Machine-learning estimates for possibly hypothetical materials (not simulated directly):

formula, method, remark, result
melt-quenched amorphous La0.54Ga0.34Al0.12O1.5, ML-r2SCAN meta-GGA, a learned potential made the glass, per-atom formation energy -3.1 eV/atom
a-Hf0.6Al0.4O1.54N0.17 on top of GaN, ML-r2SCAN with hybrid band edges, a learned potential made the glass; this method failed a lab check, electron barrier height 1.9 eV